Task: estimate the ML-r²SCAN+rVV10 result for CuHgUI₆ (C2).
Answer: estimated E_gap 0.57 eV

Q: What does ML-r²SCAN+rVV10 give for Ba₂ScBe₄SN₂O₇ (Pmma)?
A: The estimated E_gap is 0.19 eV.

Q: What does ML-r²SCAN+rVV10 give for InGa₃(NO₂)₄(NO₃)₁₆ (C2)?
A: The estimated E_gap is 2.81 eV.

Q: What does ML-DFT (r2SCAN) give for LaYAu₂Ge₂ (P3m1)?
A: The estimated E_gap is 0.00 eV.